Rough figures, taken from calculations and perturbed at random.

Turning to ZnPtF6 (01-12) [R-3] with a C (110) [Fd-3m] overlayer, the approximate r2SCAN+rVV10 with HSE06 band edges CBM of C relative to ZnPtF6 amounts to about 1.9 eV.
At the approximate DFT-HSE06 level, the three-dimensional migration energy for Li hopping between interstitial positions in tetragonal strontium titanium oxide (charge state +1) is about 0.5 eV.
Question: For an interstitial chlorine atom at the interface of Al0.5Ga0.5As grown on (001)-oriented GaAs (1.56×10¹⁴ per cm²), what is the change in the band offsets of Al0.5Ga0.5As relative to GaAs in approximate DFT-r2SCAN? Answer: about 0.1 eV.
What does approximate HSE06+SOC give for the VBM of Zn0.25Cd0.75S0.5Se0.5 relative to CdS of the Zn0.25Cd0.75S0.5Se0.5/CdS interface, pseudomorphic on InP(001)? 0.3 eV.
Approximate DFT-r2SCAN predicts the Eb (> 0 is attractive) for N_O^{••••} + H_i^{•} → (N_O-H_i)^{•••••} for the N-H pair (N_O–H_i) in monoclinic gallia (remark: N_O–H_i(+5) may not be converged) to be -1.19 eV.
The Eb (> 0 is attractive) for EF = Ev + Eg/2 obtained with approximate DFT-HSE06 for Hf on Al's site next to Si on Al's site in α-Al2O3 (R-3c) is about -0.8 eV.
The (−1/−3) thermodynamic transition level above the valence band edge for the Al-Mg pair (Al_Hf–Mg_Hf) in ordered Hf0.5Zr0.5O2 (Pc, monoclinic, an ordered alloy) (remark: the host may rearrange around Al_Hf–Mg_Hf(-1)), according to approximate DFT-HSE06, is 2.34 eV.
We consider the Ge/Si(110) heterojunction with Li incorporated interstitially at the interface (0.8×10¹⁴ per cm²), for which the approximate DFT-r2SCAN segregation energy from bulk Si is about -0.15 eV.
Going by approximate DFT-HSE06, the migration energy in the (0 0 1) plane for vanadium migration by the interstitial mechanism in La2O3 (P-3m1, hexagonal, charge +2, unpaired electrons: 3) (remark: The lowest form's or the saddle's largest moves, in the smaller cell and then in HSE06, add up to over 0.8 Å, so HSE06's value is less sure) should be about 2.13 eV.
